These calculated values have been blurred a little, so none is exact

Task: estimate the approximate HSE06 result for the Ti-on-Hf substitution paired with the Hf monovacancy at nearest-neighbour distance in polar orthorhombic HfO2 (Pca21) (remark: the host may rearrange around Ti_Hf–v_Hf(-1); Ti_Hf–v_Hf can rearrange into a lower defect; the host may rearrange around v_Hf(-1); v_Hf can rearrange into a lower defect).
Answer: pair binding energy (Ti_Hf(0) + v_Hf(-1) → Ti_Hf–v_Hf(-1)) -0.06 eV

Task: estimate the approximate HSE06 result for O on the N site beside Cd on the Ga site in alpha-GaN.
Answer: neutral binding energy 3.52 eV

Task: estimate the approximate HSE06 result for Mg at a site normally held by Si with the B_C substitutional defect as its nearest neighbour in 4H-SiC (remark: B_C–Mg_Si(+3) can rearrange into a lower defect; B_C–Mg_Si can rearrange into a lower defect).
Answer: binding energy of the +3 complex 3.35 eV

Task: estimate the approximate HSE06 result for Ge on Al's site next to Hf on Al's site in α-Al2O3 (R-3c).
Answer: binding energy (positive if they attract) (Ge_Al(-1) + Hf_Al(-1) → Ge_Al–Hf_Al(-2)) 2.11 eV

Q: What does approximate HSE06 give for a complex of one Y atom in place of a host Hf atom and a single Ga atom replacing Hf at nearest-neighbour separation in Hf0.5Zr0.5O2 in hafnia's polar orthorhombic form, with Hf and Zr in alternate (001) planes (remark: the host may rearrange around Ga_Hf–Y_Hf(0))?
A: The fixed-charge binding energy for Ga_Hf(0) + Y_Hf(0) → Ga_Hf–Y_Hf(0) is 0.67 eV.

Q: What does approximate HSE06 give for C on Si's site next to Ge on Si's site in β-Si3N4?
A: The complex binding energy with E_F at the valence band's top is 0.52 eV.

Task: estimate the approximate HSE06 result for P substituting for Si and an extra O atom between lattice sites on neighbouring sites in diamond cubic Si (Fd-3m).
Answer: binding energy when E_F lies at the valence band's top 0.68 eV

Task: estimate the approximate HSE06 result for N on the Se site paired with substitutional O on the Se sublattice in bulk 2H-WSe2.
Answer: binding energy (positive if they attract) (N_Se(0) + O_Se(0) → N_Se–O_Se(0)) -0.01 eV

Task: estimate the approximate HSE06 result for the Hf_Ga-In_Ga complex in β-Ga2O3.
Answer: binding energy for E_F pinned at the conduction band's bottom 0.23 eV

Q: What does approximate HSE06 give for a complex of one P atom in place of a host Si atom and P substituting for Si at nearest-neighbour separation in zinc-blende SiGe (F-43m) (an ordered alloy) (remark: P_Si–P_Si(+2) can rearrange into a lower defect; P_Si–P_Si can rearrange into a lower defect; P_Si(+1) can rearrange into a lower defect)?
A: The energy lowering upon pairing, P_Si(+1) + P_Si(+1) → P_Si–P_Si(+2) is -0.41 eV.

Task: estimate the approximate HSE06 result for Sr substituting for Zr immediately neighbouring Y at a site normally held by Zr in monoclinic ZrO2 (remark: the host may rearrange around Sr_Zr–Y_Zr(0); the host may rearrange around Sr_Zr(0)).
Answer: binding energy with pair and constituents neutral 0.78 eV